ML-r2SCAN+U gives Ba₃Tc₂O₈ (space group R3̄m) a valence band DOS mass of 10.6 mₑ.
ML-DFT-r2SCAN predicts that Dy3AgSnS7 (space group P63) has a valence band DOS mass of 2.09 mₑ.
ML-r2SCAN+rVV10 predicts that VH₁₇C₁₆NO (space group P1̄) has a valence band DOS mass of 13.8 mₑ.
ML-r2SCAN+U predicts that ScSnMoO6 (space group P42nm) has a valence band DOS mass of 10.4 mₑ.
ML-r2SCAN+rVV10 gives SnGeTe2 (space group R-3m) a valence band DOS mass of 0.200 mₑ.
ML-r2SCAN+rVV10 gives K₈Np₃UAs₈S₂₄ (space group P1̄) a valence band DOS mass of 10.8 mₑ.
ML-r2SCAN+rVV10 predicts that AuCuTe₂ (space group P4₂/m) has a valence band DOS mass of 1.44 mₑ.
ML-r2SCAN+rVV10 predicts that RbKCdCl₄ (space group P4̄2₁m) has a valence band DOS mass of 5.4 mₑ.
ML-r2SCAN+rVV10 gives P₂₄H₂₄MnN₆O₄ (space group P1̄) a valence band DOS mass of 8.1 mₑ.
ML-DFT-r2SCAN gives ordered Cd₀.₂₅Zn₁.₇₅As₂O₇ (space group P1) a valence band DOS mass of 8.2 mₑ.
ML-r2SCAN+rVV10 gives Rb₃K₂AuAs₂ (space group R3̄m) a valence band DOS mass of 6.8 mₑ.
ML-r2SCAN+rVV10 gives ordered NaIn₀.₅Ga₀.₅TeSe (space group C2) a valence band DOS mass of 1.14 mₑ.
ML-DFT-r2SCAN gives Pb4O(AsO4)2 (space group P21/c) a valence band DOS mass of 5.9 mₑ.
ML-DFT-r2SCAN predicts that BaAgTeF (space group P1) has a valence band DOS mass of 2.09 mₑ.
ML-r2SCAN+rVV10 predicts that Rb₂CdGeSe₄ (space group I4̄2m) has a valence band DOS mass of 2.97 mₑ.
ML-r2SCAN+U predicts that CaFePoO5 (space group R-3m) has a valence band DOS mass of 6.1 mₑ.